Rough figures, taken from calculations and perturbed at random

wurtzite GaN, Fe on Ga's site next to Li on Ga's site; approximate HSE06; transition level for +1/0 relative to the VBM 0.05 eV
tetragonal SrTiO3, substitutional Mg on the Ti site adjacent to one Al atom in place of a host Ti atom; approximate HSE06 (remark: sensitive to the host's soft mode; the perfect host can distort, which the reference lacks; the host may rearrange around Al_Ti–Mg_Ti(0)); transition level above valence band (0/-1) 0.56 eV
β-Ga2O3, Fe-on-Ga substitution and the C_O substitutional defect on neighbouring sites; approximate HSE06; +1/0 ionization level above the VBM 2.33 eV
zinc-blende SiGe (F-43m), B_Si-V_Si complex, an ordered alloy; approximate HSE06 (remark: B_Si–v_Si can rearrange into a lower defect); 0/-1 thermodynamic level (from VBM) 1.17 eV
alpha-quartz SiO2, complex of a P atom occupying a Si site and a vacant O site; approximate HSE06; energy of the 0/-1 transition above the valence band top 5.91 eV
diamond, nearest-neighbor pair of interstitial hydrogen and interstitial carbon; approximate HSE06; thermodynamic charge transition level (0/-1) from the valence band 3.65 eV
α-Al2O3, La on Al's site next to a vacancy of O; approximate HSE06; thermodynamic charge transition level (+1/0) from the valence band 4.26 eV
β-Si3N4, P substituting for Si beside O on the N site; approximate HSE06 (remark: some electrons of O_N–P_Si(-4) may be the host's own; O_N–P_Si(-4) may not be converged); ε(-2/-4) above the valence band maximum 5.22 eV
hafnon, HfSiO4, complex of the V_O defect and a vacancy left by a missing O atom at nearest-neighbour separation; approximate HSE06; ε(+2/+1) above the valence band maximum 3.72 eV
orthorhombic Si2N2O, O_N-V_N complex; approximate HSE06; location of ε(+2/0) above the valence band edge 1.22 eV
monoclinic ZrO2 (P21/c), nearest-neighbour pair of the Zr monovacancy and a single O vacancy; approximate HSE06 (remark: the host may rearrange around v_O–v_Zr(+1); the host may rearrange around v_O–v_Zr(0)); transition level above valence band (+1/0) 1.23 eV
baddeleyite-type HfO2, C on O's site next to Nb on Hf's site; approximate HSE06; location of ε(+3/+2) above the valence band edge 2.91 eV